Machine-learning estimates, not calculations

TaN(112̄0) (P6̄2m)/orthorhombic VB(010) interface / ML-predicted r²SCAN+rVV10 / work of separation (WoS) 5.35 J/m²
fcc Al(111)/zircon-type CaCrO₄(101) interface / ML-predicted r²SCAN+rVV10 (remark: this method failed a lab check: work of separation) / work of separation (WoS) 1.26 J/m²
rhombohedral RbNdO₂(0001)/orthorhombic Sc₂S₃(001) interface / ML-predicted r²SCAN+rVV10 / work of separation (WoS) 0.42 J/m²
cubic GaN(111)B/rhombohedral KLaO₂(0001) interface / ML-predicted r²SCAN+rVV10 / work of separation (WoS) 1 J/m²
CsCl-type TmTl(111)/rhombohedral B₆P(0001) interface / ML-predicted r²SCAN+rVV10 (remark: this method failed a lab check: work of separation) / work of separation (WoS) 2.95 J/m²
cubic HfRu(110)/fcc Pb(100) interface / ML-predicted r²SCAN+rVV10 / work of separation (WoS) 2.1 J/m²
hexagonal TaB₂(0001)/TiSi₂(010) (Fddd) interface / ML-predicted r²SCAN+rVV10 / work of separation (WoS) 4.56 J/m²
cubic LaTe(100)/tetragonal Ba₂ZnN₂(101) interface / ML-predicted r²SCAN+rVV10 (remark: this method failed a lab check: work of separation) / work of separation (WoS) 0.45 J/m²
rhombohedral B(011̄2)/tetragonal LiOH(001) interface / ML-predicted r²SCAN+rVV10 / work of separation (WoS) 1.26 J/m²
monoclinic ScNbO₄(010)/orthorhombic Ag₂GeO₃(010) interface / ML-predicted r²SCAN+rVV10 / work of separation (WoS) 1.39 J/m²
hexagonal AlB₂(101̄2)/β-Mo₂N(001) interface / ML-predicted r²SCAN+rVV10 / work of separation (WoS) 3.38 J/m²
Pb(001) bonded to N-terminated Ti₃AlN(111) / ML-predicted r²SCAN+rVV10 (remark: this method has passed no lab check, and failed one on pairs that react) / interfacial cleavage energy 1.18 J/m²
Cmcm CaTi2O4(001) on C2/m Y2Si2O7(010) / ML-predicted r²SCAN+rVV10 (remark: this method failed a lab check: work of separation) / work of separation (WoS) 1.73 J/m²
tetragonal Ti₅Te₄(110)/orthorhombic MgSiN₂(010) interface / ML-predicted r²SCAN+rVV10 (remark: this method failed a lab check: work of separation) / work of separation (WoS) 1.06 J/m²
C2/m TaAs2(20-1) on Fm-3m Co2MnSi(111) / ML-predicted r²SCAN+rVV10 / work of separation (WoS) 3.08 J/m²
Td-WTe₂(001)/zircon-type YVO₄(110) interface / ML-predicted r²SCAN+rVV10 (remark: this method failed a lab check: work of separation) / work of separation (WoS) 0.32 J/m²
orthorhombic Nb₂C(201)/enargite Cu₃AsS₄(010) interface / ML-predicted r²SCAN+rVV10 (remark: this method failed a lab check: work of separation) / work of separation (WoS) 3.5 J/m²
orthorhombic YSi(001)/B2 VTc(110) interface / ML-predicted r²SCAN+rVV10 / work of separation (WoS) 3.17 J/m²
I4/mcm Ni2B(101) on I41/amd LuVO4(110) / ML-predicted r²SCAN+rVV10 (remark: this method failed a lab check: work of separation) / work of separation (WoS) 1.09 J/m²
cubic Co₂MnSi(110)/perovskite CaSnO₃(010) interface / ML-predicted r²SCAN+rVV10 (remark: this method failed a lab check: work of separation) / work of separation (WoS) 1.96 J/m²
Os(0001) on MgTiO3(0001) (ilmenite structure) / ML-predicted r²SCAN+rVV10 (remark: this method failed a lab check: a work of adhesion's change between two substrates) / interfacial cleavage energy 0.91 J/m²
cubic LaRu₂(100)/fcc Al(110) interface / ML-predicted r²SCAN+rVV10 / work of separation (WoS) 3.73 J/m²
hexagonal Sc₅Si₃(0001)/fluorite-type PtIn₂(111) interface / ML-predicted r²SCAN+rVV10 / work of separation (WoS) 2.81 J/m²
tetragonal Cr₅B₃(101)/cubic ScAl₃(110) interface / ML-predicted r²SCAN+rVV10 / work of separation (WoS) 3.88 J/m²